Estimates only: a machine-learned model predicted what each named method would give, and no value below is a calculation or measurement. Some random noise has been added.

The relaxed film-substrate work of separation that ML-r2SCAN+rVV10 assigns to Cr (110) on Ta$_2$C (0001) (anti-CdI2 type) with 4.4e14 hydrogen atoms per square centimetre between them (remark: this method has passed no lab check, and failed one on pairs that react) is 4.67 J/m².
According to ML-DFT (r2SCAN), the segregation energy (best interface site versus semiconductor bulk, negative values favour pile-up) for selenium at a site normally held by Si at the Si (100) face beneath a layer of ScGa$_2$ (relaxed from COD 1523235) (remark: an idealized interface) equals -2.5 eV.
Checked the ML-DFT (r2SCAN) separation energy per unit area (after relaxation, impurity kept on the side that minimizes the energy) for an interface holding carbon at 1/2 monolayer coverage between Sc (0001) and In$_2$O$_3$ (110) (bixbyite structure) (remark: not checked against measurements) and got 5.48 J/m².
Method: ML-hybrid DFT (HSE06); property: binding energy (positive if they attract) (between neutral defects); structure: a Ba_Ge-Pd_Ge pair in germanium (Ge); value: 2.01 eV.
In ML-DFT (r2SCAN), the work of separation (relaxed separated slabs minus the joined interface, per unit area, with the impurity on its preferred side) associated with a layer of Pt$_3$Sn (111) on a substrate of Pd-terminated PdCoO$_2$ (0001) (delafossite type) with carbon at a coverage of 0.42 ML sandwiched between them (remark: not checked against measurements) is 3.0 J/m².
The value we adopt for the ML-hybrid DFT (HSE06) binding energy (positive if they attract) (between neutral defects) of the complex formed by a Cl atom occupying a Te lattice site and Li at an interstitial site in zinc blende CdTe is 0.5 eV.
The ML-r2SCAN+rVV10 prediction for the separation energy per unit area (after relaxation, impurity kept on the side that minimizes the energy) of the interface between Ta (110) and Pd$_2$Si (10-11) (Fe2P type) containing a sheet density of 5.9e14 chlorine atoms per cm² (remark: this method has passed no lab check, and failed one on pairs that react) is 0.8 J/m².
In this work, the capture energy (drop in energy on adding one neutral interstitial to the neutral cluster) for the Al4V complex in diamond cubic Si (Fd-3m) after capturing cobalt at an interstitial site at the ML-hybrid DFT (HSE06) level is about 2.18 eV.
The table lists the ML-DFT (r2SCAN) interfacial dopant segregation energy for interstitial oxygen at the interface that Si (100) forms with Zr$_3$In (remark: an idealized interface) as -0.81 eV.
The ML-hybrid DFT (HSE06) data give the E_bind for neutral pair from neutral constituents (isolated defects minus complex) for the vacancy-boron pair (V_Sc–B_i) in cubic scandium oxide (Ia-3) as about 8.7 eV.
ML-hybrid DFT (HSE06) | a defect pair of magnesium replacing germanium and interstitial sodium (Mg(Ge)–Na(i)) in zinc-blende SiGe (ordered alloy) | association energy for neutral defects (positive means attraction) | 1.8 eV
